Surrogate-model predictions

compound  method  remark  W<sub>sep</sub> [J/m2]
tetragonal Cu<sub>2</sub>CdSnS<sub>4</sub>(001) grown on rhombohedral LaCuO<sub>2</sub>(01-12)  ML-r2SCAN+rVV10  -  0.66
hexagonal Tm(0001) grown on cubic Nb<sub>3</sub>Ge(111)  ML-r2SCAN+rVV10  -  3.22
P-6m2 LiPd(0001) on P63/mmc Dy(10-10)  ML-r2SCAN+rVV10  -  3.07
bcc Ta(110) grown on tetragonal W<sub>5</sub>Si<sub>3</sub>(100)  ML-r2SCAN+rVV10  -  3.64
Mo(110)/B-terminated NbB<sub>2</sub>(0001) stack  ML-r2SCAN+rVV10  this method has passed no lab check, and failed one on pairs that react  5.09
Fm-3m Ag(111) on Pnma Cr3C2(100)  ML-r2SCAN+rVV10  -  2.8
cubic CsPbCl<sub>3</sub>(100) grown on tetragonal AgGaS<sub>2</sub>(101)  ML-r2SCAN+rVV10  -  0.51
wurtz-kesterite Ag<sub>2</sub>ZnSiS<sub>4</sub>(010) grown on fergusonite GdNbO<sub>4</sub>(22-1)  ML-r2SCAN+rVV10  -  0.96
Zr(0001)/MoC(10−11) stack  ML-r2SCAN+rVV10  this method has passed no lab check, and failed one on pairs that react  4.37
tetragonal Zr<sub>5</sub>Te<sub>4</sub>(100) grown on 4H-CdBr<sub>2</sub>(0001) [4H polytype]  ML-r2SCAN+rVV10  this method failed a lab check: work of separation  0.24
tetragonal Ti<sub>2</sub>N(111) grown on zircon-type CaCrO<sub>4</sub>(101)  ML-r2SCAN+rVV10  this method failed a lab check: work of separation  3.49
Pm-3m Ti3AlC(100) on Pna21 ZnCl2(100)  ML-r2SCAN+rVV10  this method failed a lab check: work of separation  1.17
Pm-3m YbIn(110) on Fm-3m Cu(100)  ML-r2SCAN+rVV10  -  2.84
P63/mmc Ru(0001) on I222 Ag2BaSnS4(010)  ML-r2SCAN+rVV10  this method failed a lab check: work of separation  2.18
Zn(0001)/YVO<sub>4</sub>(100) stack  ML-r2SCAN+rVV10  this method failed a lab check: a work of adhesion's change between two substrates  0.47
tetragonal TiAl(101) grown on orthorhombic BaZnF<sub>4</sub>(110)  ML-r2SCAN+rVV10  this method failed a lab check: work of separation  1.38